Neural-network predictions for materials that may not exist:

[ML-r²SCAN with HSE06 band edges] orthorhombic CaGeN₂ in Pna2₁, Geᵢ defect (remark: further charges may be stable): transition level above valence band (0/-1) = 2.87 eV
[ML-r2SCAN meta-GGA] zinc telluride (001) with a Nb₃Ga overlayer: interface energy = 0.76 J/m²
[ML-HSE06+SOC] InₓGa₁₋ₓSb (x = 0.5)–Al₀.₄₃₇₅Ga₀.₅₆₂₅As₀.₀₆₂₅Sb₀.₉₃₇₅ heterointerface grown on InAs(001) (remark: this method failed a lab check): electron barrier from the first layer into the second = 0.44 eV
[ML-HSE06+D3] rhombohedral InS in R3m: predicted band gap = 1.58 eV
[ML-r2SCAN meta-GGA] Ti₃Sc on an alumina substrate (remark: a learned potential made the glass; this method failed a lab check): effective work function = 3.55 eV
[ML-r²SCAN with HSE06 band edges] InGaAs₂(110) with a ruthenium aluminide overlayer (remark: this method failed a lab check): electron barrier = -0.04 eV
[ML-r²SCAN with HSE06 band edges] monoclinic PdSrGaF₇ in P2₁/c, O(F) defect (remark: further charges may be stable): transition level above valence band (+1/0) = 0.77 eV
[ML-HSE06+SOC] In0.0625Ga0.9375As/In0.0625Al0.4375Ga0.5As0.5Sb0.5 on In0.55Ga0.45As(001) (remark: this method failed a lab check): hole barrier from the first layer into the second = -0.04 eV
[ML-HSE06+SOC] Al0.4375Ga0.5625Sb/In0.625Ga0.375P on InP(001) (remark: this method failed a lab check): hole barrier from the first layer into the second = 0.96 eV
[ML-r2SCAN meta-GGA] tetragonal Ca₂Pd₄Sn₃In in P4̄m2: bulk modulus = 83 GPa
[ML-r²SCAN+rVV10 with HSE06 band edges] cubic iron rhodium (100) on hexagonal SrAgP(101̄0) (remark: this method failed a lab check): electron barrier = 0.99 eV
[ML-r²SCAN+rVV10] Sr5Bi2O2 in Cc: bulk modulus = 40.1 GPa
[ML-r2SCAN meta-GGA] triclinic AsTeSe₂ in P1: predicted band gap = 1.09 eV
[ML-r²SCAN+rVV10] 1L gallium telluride in contact with cobalt disilicide (111): unrelaxed work of separation = 0.33 J/m²
[ML-HSE06 hybrid DFT] orthorhombic Al₂Ga₅P₃N₄ in Imm2, V(Al) defect (remark: further charges may be stable): transition level above valence band (0/-1) = 0.95 eV
[ML-r2SCAN meta-GGA] monoclinic Ti₄Co₂₁Ni₆Ir₅Au₄ in P2₁/m: predicted band gap = 0.00 eV